Estimated by a model fitted to DFT

compound & space group & system & method & result \\
\hline
β-Si3N4 & - & Be_Si-C_Si complex & estimated HSE06 & binding energy (positive if they attract) (Be_Si(-2) + C_Si(-2) → Be_Si–C_Si(-4)) -1.3 eV \\
m-ZrO2 & - & V_Zr-F_i complex & estimated HSE06 & neutral complex dissociation energy 0.59 eV \\
MgO & Fm-3m & single Al atom replacing Mg directly beside a single Cu atom replacing Mg & ML-estimated HSE06 & neutral complex dissociation energy 3.38 eV \\
alpha-quartz SiO2 & P3221 & single O interstitial immediately neighbouring one Al atom in place of a host Si atom & ML-predicted HSE06 & energy gain upon Al_Si(+1) + O_i(+1) → Al_Si–O_i(+2) 1.77 eV \\